Approximate values from a learned model for known or invented materials:

ML-HSE06 with spin–orbit coupling predicts that an In$_{0.125}$Al$_{0.1875}$Ga$_{0.6875}$As/In$_x$Ga$_{1-x}$As (x = 0.3125) heterostructure, coherently strained to (001)-oriented GaAs (remark: this method failed a lab check) has a valence band lineup (first layer measured from the second layer) of -0.18 eV.

ML-HSE06 with spin–orbit coupling predicts that an In$_{0.625}$Al$_{0.25}$Ga$_{0.125}$As/In$_x$Ga$_{1-x}$P (x = 0.875) heterostructure, coherently strained to (001)-oriented InP (remark: this method failed a lab check) has a valence band lineup (first layer measured from the second layer) of 0.30 eV.